ML estimates for materials that may not exist:

[ML-r2SCAN+rVV10] Y₂SiO₅(1̄11)–CuPd(110) interface (remark: this method failed a lab check): reversible work per unit area to separate the interface into two free surfaces = 1.2 J/m²
[ML-r2SCAN+rVV10] Cu(001) on VC(110) (rock salt structure) (remark: this method failed a lab check): reversible work per unit area to separate the interface into two free surfaces = 3.6 J/m²
[ML-r2SCAN+rVV10] AgMg(110) on Pd2Si(10−11) (Fe2P structure) (remark: this method failed a lab check): reversible work per unit area to separate the interface into two free surfaces = 2.3 J/m²
[ML-r2SCAN+rVV10] NiSi₂(110)–Pb(001) interface (remark: this method failed a lab check): reversible work per unit area to separate the interface into two free surfaces = 1.1 J/m²
[ML-r2SCAN+rVV10] MgWO₄(1̄11)–NiAl(110) interface (remark: this method failed a lab check): reversible work per unit area to separate the interface into two free surfaces = 0.8 J/m²
[ML-r2SCAN+rVV10] TiN(001) on BeAl2O4(101) (olivine structure) (remark: this method failed a lab check): reversible work per unit area to separate the interface into two free surfaces = 1.3 J/m²
[ML-r2SCAN+rVV10] Pd(001) on TaN-ended TaN(0001) (ε-TaN structure) (remark: this method failed a lab check): reversible work per unit area to separate the interface into two free surfaces = 2.7 J/m²
[ML-r2SCAN+rVV10] LaScO₃(100)–Pb(111) interface (remark: this method failed a lab check): reversible work per unit area to separate the interface into two free surfaces = 0.6 J/m²
[ML-r2SCAN+rVV10] NiAl(110) on ZrSi2(001) (C49 structure) (remark: this method failed a lab check): reversible work per unit area to separate the interface into two free surfaces = 2.7 J/m²
[ML-r2SCAN+rVV10] ZnAl₂O₄(001)–TiAl(101) interface (remark: this method failed a lab check): reversible work per unit area to separate the interface into two free surfaces = 1.3 J/m²
[ML-r2SCAN+rVV10] CuAu(101) on PdCoO2(01−12) (delafossite structure) (remark: this method failed a lab check): reversible work per unit area to separate the interface into two free surfaces = 1.7 J/m²
[ML-r2SCAN+rVV10] ZnAl₂O₄(001)–Cu(001) interface (remark: this method failed a lab check): reversible work per unit area to separate the interface into two free surfaces = 1.0 J/m²
[ML-r2SCAN+rVV10] N-ended MoN(112̄0)–RuAl(110) interface (remark: this method failed a lab check): reversible work per unit area to separate the interface into two free surfaces = 2.7 J/m²
[ML-r2SCAN+rVV10] PbWO₄(101)–TiAl(101) interface (remark: this method failed a lab check): reversible work per unit area to separate the interface into two free surfaces = 1.1 J/m²
[ML-r2SCAN+rVV10] O-ended PtCoO₂(0001)–Al(111) interface (remark: this method failed a lab check): reversible work per unit area to separate the interface into two free surfaces = 4.0 J/m²
[ML-r2SCAN+rVV10] Ir(111) on Mo-ended MoC(0001) (tungsten carbide structure) (remark: this method failed a lab check): reversible work per unit area to separate the interface into two free surfaces = 5.9 J/m²
[ML-r2SCAN+rVV10] AlF₃(011̄2)–La(111) interface (remark: this method failed a lab check): reversible work per unit area to separate the interface into two free surfaces = 1.1 J/m²
[ML-r2SCAN+rVV10] C-ended MoC(0001)–Tl(0001) interface (remark: this method failed a lab check): reversible work per unit area to separate the interface into two free surfaces = 2.1 J/m²
[ML-r2SCAN+rVV10] HfC(110)–Ag(001) interface (remark: this method failed a lab check): reversible work per unit area to separate the interface into two free surfaces = 2.5 J/m²
[ML-r2SCAN+rVV10] Nb₂O₅(110)–CuZn(110) interface (remark: this method failed a lab check): reversible work per unit area to separate the interface into two free surfaces = 0.8 J/m²
[ML-r2SCAN+rVV10] ZrN(110)–Li(110) interface (remark: this method failed a lab check): reversible work per unit area to separate the interface into two free surfaces = 2.5 J/m²
[ML-r2SCAN+rVV10] Ta-ended Ta₂B(001)–Ni(001) interface (remark: this method failed a lab check): reversible work per unit area to separate the interface into two free surfaces = 5.6 J/m²
[ML-r2SCAN+rVV10] RhSi(110)–NiAl(110) interface (remark: this method failed a lab check): reversible work per unit area to separate the interface into two free surfaces = 2.8 J/m²
[ML-r2SCAN+rVV10] Pt(001) on WO2(111) (tugarinovite structure) (remark: this method failed a lab check): reversible work per unit area to separate the interface into two free surfaces = 2.3 J/m²
[ML-r2SCAN+rVV10] B-ended Mo₂B(001)–CuAu(101) interface (remark: this method failed a lab check): reversible work per unit area to separate the interface into two free surfaces = 3.0 J/m²
[ML-r2SCAN+rVV10] BP(110)–Co(0001) interface (remark: this method failed a lab check): reversible work per unit area to separate the interface into two free surfaces = 3.0 J/m²
[ML-r2SCAN+rVV10] TiSi(110)–Rh(001) interface (remark: this method failed a lab check): reversible work per unit area to separate the interface into two free surfaces = 4.9 J/m²
[ML-r2SCAN+rVV10] PtSi(111)–Ta(110) interface (remark: this method failed a lab check): reversible work per unit area to separate the interface into two free surfaces = 4.1 J/m²
[ML-r2SCAN+rVV10] Os(0001) on NaF(001) (rock salt structure) (remark: this method failed a lab check): reversible work per unit area to separate the interface into two free surfaces = 0.4 J/m²
[ML-r2SCAN+rVV10] TeO₂(101)–CoAl(110) interface (remark: this method failed a lab check): reversible work per unit area to separate the interface into two free surfaces = 1.5 J/m²
[ML-r2SCAN+rVV10] IrO₂(100)–Rh(111) interface (remark: this method failed a lab check): reversible work per unit area to separate the interface into two free surfaces = 2.9 J/m²
[ML-r2SCAN+rVV10] LiNbO₃(112̄0)–Al(111) interface (remark: this method failed a lab check): reversible work per unit area to separate the interface into two free surfaces = 1.2 J/m²